Compound; Symmetry; Case; Theory; Remark; Result
CaYCuO3; P2_1/m; (10-1) surface plane; ML-r²SCAN; -; γ_surf 0.78 J m⁻²
Li3HPo; Pm-3m; -; ML-r²SCAN; -; effective mass of holes 0.49 mₑ
Sc4MgCuZn2; R-3m; -; ML-r²SCAN; -; formation energy per atom -0.26 eV atom⁻¹
non-crystalline Ge13Se87; -; -; an ML model of a learned potential; -; mass density ρm 4.01 g/cc
amorphous Ge15As9Si26S50; -; -; ML-r²SCAN+rVV10; a learned potential made the glass; material density 2.60 g/cc
H28C23N5ClO4; Fmm2; -; ML-r²SCAN+rVV10; -; effective mass of holes 10.5 mₑ
non-crystalline As41Ge26S15Se18; -; -; an ML model of a learned potential; -; mass density ρm 4.23 g/cc
YErSiNiO6; C2; (13-1) surface plane; ML-r²SCAN+U; -; γ_surf 1.40 J m⁻²
TiSb12O20; I23; -; ML-HSE06 with spin-orbit coupling where it matters, over all directions; -; CBM effective mass 1.02 mₑ
Ce2Np2N7; Fd-3m; (211) surface plane, from the bulk band edges; ML-HSE06; -; ionization potential 4.71 eV
GaSb/In0.125Al0.875As0.1875Sb0.8125 heterojunction grown on InP(001); -; -; ML-HSE06 + SOC; this method failed a lab check; valence band step from In0.125Al0.875As0.1875Sb0.8125 to GaSb 0.51 eV
amorphous Si50Ba33Zr17 oxynitride with 14% N; -; -; ML-r²SCAN+rVV10; a learned potential made the glass; modulus of elasticity in tension 69 GPa